Throughout this document, values are a machine-learned model's estimates of what the named functional would produce, not calculations or measurements. Some random noise has been added.

Our ML-r2SCAN estimate of the relaxed film-substrate work of separation for Au(111) bonded to TaSi2(11-21) with 6.1 N atoms per square nanometre in between (remark: not checked against measurements) is about 1.4 J/m^2.
In the ML-r2SCAN description of the B_Si substitutional defect placed at the ScP-on-Si(001) interface (remark: an idealized interface), the segregation energy (energy change on moving the dopant from inside the semiconductor to its most stable interface site) is -0.91 eV.
With the ML-HSE06 functional, the pair binding energy (energy cost of separating the pair) for neutral pair from neutral constituents for substitutional H on the Sb site complexed with substitutional H on the Sb site in zinc-blende GaSb works out to 1.0 eV.
ML-r2SCAN impurity-modified work of separation for Pt(001) deposited over 12.4 Mg atoms per square nanometre on tetragonal zirconia-type ZrO2(001) (remark: not checked against measurements): about 1.2 J/m^2.
For a system consisting of a Ni–Li defect pair (Ni_i–Li_i) in ceria (CeO2), the ML-HSE06 pair binding energy (neutral pair from neutral constituents, energy cost of separating the pair) is about 1.0 eV.
In this work, the interfacial segregation energy for a substitutional Sb atom at the a-HfO1.22N0.52/SiGe(001) interface (remark: an idealized interface; a learned potential made the glass) at the ML-r2SCAN level is -0.44 eV.
System: the Cu(001)/baddeleyite-type HfO2(-111) interface after the addition of Cl at a dose of 1.4e15 cm^-2 (remark: this method failed a lab check: a work of adhesion's change between two substrates); functional: ML-r²SCAN+rVV10; relaxed separation work (lower of the values for leaving the impurity on the film or on the substrate): 0.50 J/m^2.
Estimated film-substrate work of separation (including relaxation, with the impurity remaining on the surface where it is more stable) for the interface between Ta(110) and corundum-type Al2O3(11-20) containing 7.0 atoms/nm² of O (remark: this method failed a lab check: a work of adhesion's change between two substrates) (ML-r²SCAN+rVV10): about 2.5 J/m^2.
What does ML-r2SCAN give for the interfacial segregation energy of the W_i defect at the junction of Hf and Si(001) (remark: an idealized interface)? -1.76 eV.
Method: ML-r2SCAN; property: relaxed work of separation (cost per unit area of detaching the film, with the impurity on the more favourable face); structure: the TiAl(101)/Hf-terminated SrHfO3(101) stack with Zr at 6.8 atoms per nm² between the layers (remark: not checked against measurements); value: 1.8 J/m^2.
For the binding energy Eb for neutral pair from neutral constituents (energy released on pairing) for the Pd-Y pair (Pd_{C}–Y_{C}) in carbon (Fd-3m, No. 227), the ML-HSE06 value is about 2.35 eV.
Note that the ML-r2SCAN bulk-to-interface transfer energy (dopant energy at the best interface site minus that in the semiconductor) for an interface between Y3Ge5 and Si(111) containing Ru at an interstitial site (remark: an idealized interface) is -1.42 eV.
We consider a film of Cr(110) on rutile-type TiO2(100) with an amount of O equivalent to 1/3 ML at the interface (remark: this method failed a lab check: a work of adhesion's change between two substrates), for which the ML-r²SCAN+rVV10 relaxed work of separation (cost per unit area of detaching the film, with the impurity on the more favourable face) is 1.47 J/m^2.
ML-HSE06 | the Znᵢ–Ga_Si pair in zinc blende Si₀.₅Ge₀.₅ (alloy in an ordered configuration) | pair binding energy (neutral defects, energy cost of separating the pair) | about 1.75 eV
According to ML-r2SCAN, the dopant segregation energy (positive if the dopant prefers the semiconductor interior to every interface site) for a single Sc interstitial at the interface of Si(001) with an overlayer of BaSi6 (remark: an idealized interface) equals -1.04 eV.
With ML-r2SCAN, the interfacial dopant segregation energy for S at an interstitial site at the plane of contact between Mo and SiGe(110) (remark: an idealized interface) is -3.4 eV.
Turning to a vacancy of O next to F on O's site in tetragonal SrTiO3 (I4/mcm), the ML-HSE06 binding energy (positive if they attract) (between neutral defects) amounts to 0.0 eV.
